Crystal, Space group, Case, Method, Remark, Result
PtAg3Au4, Immm, -, ML-DFT-PBEsol, -, ρ(300 K) 3.8 μΩ·cm
"interface of La0.5Y0.5ScO3 with BiScO3, strained to La0.5Y0.5ScO3 (001)", -, -, an ML model of a dielectric-dependent hybrid with spin–orbit coupling, this method failed a lab check, valence-band offset (La0.5Y0.5ScO3 minus BiScO3) -0.9 eV
LiS2Tl, "R3c, #161", "one lithium and one thallium atom with their lattice sites swapped, charge: 0", ML-DFT-r2SCAN, -, site-exchange energy for two neighboring atoms 0.5 eV
RaZn3O4, Pm-3m, -, ML-r2SCAN0, -, low-frequency dielectric constant 25
MoTa5, "P4/mmm, #123", -, ML-DFT-r2SCAN, -, bulk modulus K 213 GPa
Ni2SnTe3, "Pc, #7", -, ML-r2SCAN+rVV10, -, E_f -0.2 eV atom⁻¹
AlB4Zr3, "Pmmm, #47", (110) slab, ML-DFT-PBEsol, -, surface formation energy 2.5 J m⁻²
In0.6875Al0.3125As/In0.25Ga0.75As on GaSb(001), -, -, ML-HSE06 with spin–orbit coupling, this method failed a lab check, conduction-band offset (In0.25Ga0.75As minus In0.6875Al0.3125As) -0.3 eV
InMgP2O7, C2, -, ML-DFT-HSE06, -, predicted VBM–CBM gap 2.9 eV
Cs3La2YSc4Te10Se2, Pmm2, Ba on Y's site, ML-r2SCAN+rVV10 with HSE06 band edges, further charges may be stable, acceptor level (−/0) above E_v 0.0 eV
SrAl(HPO4)(PO4)·2H2O, "P2_1, #4", (10-2) slab, ML-r2SCAN+rVV10, -, E_vac − E_VBM 6.9 eV
CoGa3Mg3, "C2/m, #12", (001) slab, ML-DFT-PBEsol, -, electron work function 3.9 eV
B2F8Mg, "P4/nnc, #126", -, ML-DFT-r2SCAN, without LO-TO splitting, maximum zone-center phonon frequency (no LO-TO splitting) 1194 cm^-1
Co2SnS3, Cmc21, -, ML-DFT-r2SCAN, without LO-TO splitting, maximum zone-center phonon frequency (no LO-TO splitting) 362 cm^-1
RuSb6Y3, "P2_1/c, #14", (10-1) slab, ML-r2SCAN+rVV10, -, surface formation energy 1.0 J m⁻²
KLaSi(CN2)4, I-4, -, ML-DFT-r2SCAN, -, effective hole mass 4 m0